Estimates for ideal, clean interfaces

estimated r²SCAN+rVV10 predicts that the Immm V3B4(001)/Pm-3m ThTe(110) interface has a W_sep of 2.7 J m⁻².
estimated r²SCAN+rVV10 gives the Fm-3m TbTe(100)/P63/mmc WB2(0001) interface a W_sep of 2.4 J m⁻².
estimated r²SCAN+rVV10 gives the I4/mcm CuAl2(101)/R-3m CuGaO2(01-12) interface (remark: this method failed a lab check: work of separation) a W_sep of 1.4 J m⁻².
estimated r²SCAN+rVV10 gives the Pnma Co2Si(001)/Pnnm InS(010) interface (remark: this method failed a lab check: work of separation) a W_sep of 2.3 J m⁻².